Surrogate-model predictions for materials that may not exist.

[ML-r2SCAN] tetragonal ScZrAu4 in P4/mmm, neutral point defect V_{Zr}, Zr-rich conditions: defect formation enthalpy ΔHf = 2.51 eV
[ML-r2SCAN] monoclinic Ag2CoGeO4 in Pc, neutral point defect V_{O}, O-rich conditions: defect formation enthalpy ΔHf = 2.84 eV
[ML-r2SCAN] C4HN5 in P21/c, neutral N vacancy, N-rich: defect formation enthalpy ΔHf = 1.01 eV
[ML-r2SCAN] NbCoRh in Pnma, neutral Rh vacancy, Rh-rich: defect formation enthalpy ΔHf = 2.58 eV